amorphous Al2O3 covered by crystalline Zr3Hf, with 7 interfacial O atoms per nm² was studied in ML-r²SCAN (remark: a learned potential made the glass), where its unrelaxed work of separation equals 2.4 J/m².
Within ML-r2SCAN+D3, a-Te–Se (72 at.% Te and 28 at.% Se) (remark: a learned potential made the glass) is found to have a predicted gap without tail states of 0.9 eV.
Within ML-r²SCAN, GaMo3O6 in R3 is found to have a formation energy of -1.9 eV/atom.
the GaAs1−xSbx (x = 0.75)–InxAl1−xAs (x = 0.9375) heterointerface on a (001) In0.8125Ga0.1875P substrate was studied in ML-HSE06 with spin–orbit coupling (remark: this method failed a lab check), where its electron barrier from the first layer into the second equals -0.8 eV.
Within ML-r2SCAN+rVV10, FeCuAsI in P21 is found to have a plasma frequency of 1.0 eV.
Within ML-r2SCAN+rVV10 with HSE06 band edges, Au(110) (Fm-3m) on a LaYO3(100) (Pnma) substrate (remark: this method failed a lab check) is found to have an electron barrier of 3.9 eV.
Within ML-r²SCAN, PdZnAs in F-43m is found to have a phonon-limited resistivity at 300 K of 35 μΩ cm.
Within ML-r2SCAN+rVV10, a-SiLaPCaOx (Si:La:P:Ca = 49:26:16:9) (remark: a learned potential made the glass) is found to have a Young's modulus of 66 GPa.
A (210)-oriented surface of NbGe32Si31 in P-43m (from the bulk band edges) was studied in ML-HSE06, where its ionization energy equals 4.9 eV.
Within ML-r²SCAN, a dilute Bi solute in Mo in Pm-3n is found to have a heat of solution from its element of 2.0 eV.
BaSrPdAg in F-43m was studied in ML-r²SCAN, where its formation energy equals -0.4 eV/atom.
Within ML-r²SCAN, Ti3Ir2Cu in Cmmm is found to have a formation energy of -0.7 eV/atom.
KTbS2(10-14) (R-3m)/CuAlSe2(110) (I-42d) was studied in ML-r2SCAN+rVV10 with HSE06 band edges (remark: 4f levels left out), where its valence offset (film less substrate) equals -1.0 eV.
Within ML-r²SCAN, a-SnAlSiOx (Sn:Al:Si = 54:33:13) (remark: a learned potential made the glass) is found to have a static dielectric constant of 11.
Os-doped Pt at 550 K was studied in ML-r²SCAN, where its free energy of segregation to grain boundaries equals 0.0 eV.
Within ML-r²SCAN, the (120) surface of Li2Ta2NiIr2Pd in Pm is found to have a work function of 4.0 eV.
A (2-1-13)-oriented surface of Al3RhS6 in R3 was studied in ML-r²SCAN, where its ionization energy equals 6.2 eV.
the Ni3Si/O-terminated diamond(100) interface was studied in ML-r2SCAN with HSE06 band edges (remark: this method failed a lab check), where its electron barrier equals 3.3 eV.
Within ML-r²SCAN, a-SiBSrOx (Si:B:Sr = 49:46:5) (remark: a learned potential made the glass) is found to have a static dielectric constant of 4.2.
Within ML-r2SCAN+rVV10, ZrF4·3H2O in P21/c is found to have a formation energy of -2.2 eV/atom.
Mg2BeO3 in Pnma was studied in ML-HSE06, where its predicted band gap equals 6.8 eV.
Within ML-HSE06 with spin–orbit coupling, the ZnxCd1−xSe (x = 0.875)–Al0.625Ga0.375As0.5P0.5 heterointerface on a (001) Zn0.875Cd0.125Se substrate (remark: this method failed a lab check) is found to have an electron barrier from the first layer into the second of 0.2 eV.
Within ML-r2SCAN with hybrid band edges, amorphous AlScO3 on SiGe (remark: a learned potential made the glass; this method failed a lab check) is found to have an electron barrier of 2.2 eV.
C3H7ClP8 in P-1 was studied in ML-r2SCAN+rVV10, where its predicted band gap equals 2.7 eV.
I41md NbP(001) on Pm-3m ScF3(110) was studied in ML-r2SCAN+rVV10 with HSE06 band edges (remark: this method failed a lab check), where its electron barrier equals 2.1 eV.
the TiCu/Ga2AsP(001) interface was studied in ML-r²SCAN, where its interface energy equals -0.4 J/m².
Within ML-r2SCAN+U and HSE06, BaCaMnB2O6 in C2/m is found to have an electronic permittivity of 3.2.
Al6In2Fe2Ni13 in I4mm was studied in ML-r²SCAN, where its predicted band gap equals 0.0 eV.
Within ML-r2SCAN+rVV10, the VRuI4 bilayer (remark: this method failed a lab check) is found to have a work of separation of 0.24 J/m².
An interstitial hydrogen atom in YWN3 in C2/c was studied in ML-r2SCAN with HSE06 band edges (remark: further charges may be stable), where its transition level above valence band (+1/0) equals 2.7 eV.
Within ML-r2SCAN+rVV10 with HSE06 band edges, F on O's site in BaLaScO4 in I4mm (in the growth that favours it most) (remark: further charges may be stable) is found to have a formation energy with Fermi level in mid gap of -1.4 eV.
CsLiTlSb in R3m was studied in ML-r2SCAN+rVV10, where its hole mass equals 0.5 m_e.